Estimates for ideal, clean interfaces

Pnnm Zr2Se(100) on Cmmm Nb5B6(010) / estimated r2SCAN+rVV10 / ideal work of separation 2.82 J/m²
Fm-3m ZrN(100) on P63mc PbI2(0001) [4H polytype] / estimated r2SCAN+rVV10 (remark: this method failed a lab check: work of separation) / ideal work of separation 0.54 J/m²
Al(111) [Fm3̄m]/Mo₃Ga(100) [Pm3̄n] interface / estimated r2SCAN+rVV10 / ideal work of separation 4.11 J/m²
SrHBr(001) [P4/nmm]/PtAs₂(100) [Pa3̄] interface / estimated r2SCAN+rVV10 / ideal work of separation 0.53 J/m²
Ba₂MgWO₆(111) [Fm3̄m]/ZnCr₂O₄(111) [Fd3̄m] interface / estimated r2SCAN+rVV10 / ideal work of separation 1.66 J/m²
LaPd₃(100) [Pm3̄m]/NbTe₄(100) [P4/mcc] interface / estimated r2SCAN+rVV10 / ideal work of separation 2 J/m²
SrRuO₃(010) [Pnma]/ScAl₃(100) [Pm3̄m] interface / estimated r2SCAN+rVV10 / ideal work of separation 4.98 J/m²
P21/m ZrS3(001) on Pm-3m RbAu(110) / estimated r2SCAN+rVV10 / ideal work of separation 0.45 J/m²
Hf₃Al₃C₅(0001) [P6₃/mmc]/TiTe₂(0001) [P3̄m1] interface / estimated r2SCAN+rVV10 / ideal work of separation 1.56 J/m²
ScAl₃(111) [Pm3̄m]/TmAu(111) [Pm3̄m] interface / estimated r2SCAN+rVV10 / ideal work of separation 2.34 J/m²
P63/mmc Hf(0001) on I41md NbAs(001) / estimated r2SCAN+rVV10 / ideal work of separation 4.48 J/m²
Cmcm V2B3(010) on I4/mcm Hf2Si(001) / estimated r2SCAN+rVV10 / ideal work of separation 5.2 J/m²
Ba₂Nb₅O₉(001) [P4/mmm]/BiOF(001) [P4/nmm] interface / estimated r2SCAN+rVV10 (remark: this method failed a lab check: work of separation) / ideal work of separation 1.02 J/m²
I-4 Ni3P(110) on I4/mmm La2O2Te(103) / estimated r2SCAN+rVV10 (remark: this method failed a lab check: work of separation) / ideal work of separation 1.28 J/m²
TaB(111) [Cmcm]/Nb₃Te₄(101̄0) [P6₃/m] interface / estimated r2SCAN+rVV10 / ideal work of separation 2.05 J/m²
WN(0001) [P6̄m2]/HfO₂(210) [Pca2₁] interface / estimated r2SCAN+rVV10 (remark: this method failed a lab check: work of separation) / ideal work of separation 2.12 J/m²
WSe₂(0001) [P6₃/mmc]/GaAs(100) [F4̄3m] interface / estimated r2SCAN+rVV10 / ideal work of separation 0.34 J/m²
P4/mbm Hf3Si2(110) on P-6m2 ZrTe(10-10) / estimated r2SCAN+rVV10 / ideal work of separation 2.1 J/m²
Ni₂Si(001) [Pnma]/Hf₃Si₂(110) [P4/mbm] interface / estimated r2SCAN+rVV10 / ideal work of separation 5.17 J/m²
LaRh₂(100) [Fd3̄m]/Nb₃Si₂(100) [P4/mbm] interface / estimated r2SCAN+rVV10 / ideal work of separation 4.16 J/m²
CdCN₂(011̄2) [R3̄m]/BiOBr(001) [P4/nmm] interface / estimated r2SCAN+rVV10 / ideal work of separation 0.31 J/m²
C2/m Ga2O3(100) on P3121 BaZnO2(01-12) / estimated r2SCAN+rVV10 / ideal work of separation 1.41 J/m²
LaScO₃(100) [Pnma]/CuBr(110) [F4̄3m] interface / estimated r2SCAN+rVV10 / ideal work of separation 0.92 J/m²
P21/m TaS3(10-2) on Cmcm Hf3AlN(021) / estimated r2SCAN+rVV10 / ideal work of separation 2.88 J/m²
Mg(101̄1) [P6₃/mmc]/AuI(001) [P4₂/ncm] interface / estimated r2SCAN+rVV10 (remark: this method failed a lab check: work of separation) / ideal work of separation 0.28 J/m²
I4/mmm In(101) on Pm-3m PaIr3(100) / estimated r2SCAN+rVV10 / ideal work of separation 3.6 J/m²
SnSe₂(0001) [P3̄m1]/K₂PdCl₆(111) [Fm3̄m] interface / estimated r2SCAN+rVV10 / ideal work of separation 0.22 J/m²
Ta(110) [Im3̄m]/Mo(100) [Im3̄m] interface / estimated r2SCAN+rVV10 / ideal work of separation 4.95 J/m²
ZnCl₂(100) [Pna2₁]/MgTe₂O₅(010) [Pbcn] interface / estimated r2SCAN+rVV10 / ideal work of separation 0.91 J/m²
Fe₃Al₂Si₄(010) [Cmcm]/LiAlSi(110) [F4̄3m] interface / estimated r2SCAN+rVV10 (remark: this method failed a lab check: work of separation) / ideal work of separation 2.02 J/m²
MgF₂(100) [P4₂/mnm]/LaAlO₃(112̄0) [R3̄c] interface / estimated r2SCAN+rVV10 / ideal work of separation 1.73 J/m²
P213 CoSi(111) on R-3m Pt3Te4(0001) / estimated r2SCAN+rVV10 / ideal work of separation 1.75 J/m²